Within ML-r2SCAN with HSE06 band edges, HfNi2Ga on GaN(0001) (remark: this method failed a lab check) is found to have an n-type Schottky barrier of 0.59 eV.
TiSi2 on SiGe(001) was studied in ML-r2SCAN with HSE06 band edges (remark: this method failed a lab check), where its n-type Schottky barrier equals 0.64 eV.
NbRh on GaN(10-10) was studied in ML-r2SCAN with HSE06 band edges (remark: this method failed a lab check), where its n-type Schottky barrier equals 0.80 eV.
ZrGe/α-Ga$_{2}$O$_{3}$(0001) was studied in ML-r2SCAN with HSE06 band edges (remark: this method failed a lab check), where its n-type Schottky barrier equals 0.24 eV.